Approximate values: calculated results with some random noise added.

Note on lead hafnate/lanthanum yttrium oxide on LaIn0.75Y0.25O3(001) (remark: this method failed a lab check: barrier for electrons): conduction band offset (LaYO3 relative to PbHfO3) with approximate dielectric-dependent hybrid with spin–orbit coupling is about 3.0 eV.
Approximate DFT-r2SCAN puts the relative energy (Ga site in bulk-like GaAs vs. main interface site) for substitutional B on the Al or Ga site at the AlAs/GaAs(001) heterointerface (1.56×10¹⁴ per cm²) at about 0.01 eV.
As for a Sn–Sr defect pair (Sn_Hf–Sr_Hf) in monoclinic HfO2 (P2_1/c, #14) (remark: the host may rearrange around Sn_Hf–Sr_Hf(+1); a lower state of Sn_Hf–Sr_Hf(+1) may be missing; the host may rearrange around Sr_Hf(+1)), the binding energy (> 0 is attractive) for Sn_Hf⁰ + Sr_Hf⁺ ⇌ (Sn_Hf–Sr_Hf)⁺ with approximate DFT-HSE06 comes out at about 0.2 eV.
Using approximate DFT-r2SCAN, we find that the barrier to migration in the [0 0 1] direction for Cl migration by the interstitial mechanism in GeO2 (P42/mnm, rutile, charge -1) (remark: In r2SCAN a form with the displaced host atom further from the guest, or the host further rearranged, lies up to 0.3 eV below the lowest compact form) is about 0.3 eV.
The table lists the approximate DFT-r2SCAN lowest total energy found for defects 4.51 Å apart minus that of the nearest pair in the -2 charge state for a Zn–Zn defect pair (Zn_Ga–Zn_Ga) in ZnGaInO4 (P2/m, #10, an ordered alloy) as about -0.08 eV.
In the case of a Be–Te defect pair (Be_Ga–Te_As) in CuAu-I ordered In0.5Ga0.5As (an ordered alloy), the lowest total energy found for defects 4.84 Å apart minus that of the nearest pair in the 0 charge state from approximate DFT-r2SCAN is 0.3 eV.
